Estimated by a model fitted to DFT

1. polar orthorhombic HfO2, extra, interstitial Cu atom beside C replacing a Hf atom: ML-HSE06 pair binding energy (C_Hf(0) + Cu_i(+1) → C_Hf–Cu_i(+1)) 1.64 eV
2. tetragonal ZrO2, -2 state of the interstitial S atom: ML-predicted HSE06 migration barrier 1.18 eV
3. 4H-SiC, 1NN complex of the Ge_C substitutional defect with substitutional P on the Si site: estimated HSE06 binding energy with the Fermi level at the conduction band's bottom 0.46 eV
4. α-quartz SiO2 (space group P3221), P on the Si sublattice paired with Ag at a site normally held by Si at nearest-neighbour distance: ML-HSE06 (remark: shallow levels aren't counted) ε(+1/0) above the valence band maximum 0.96 eV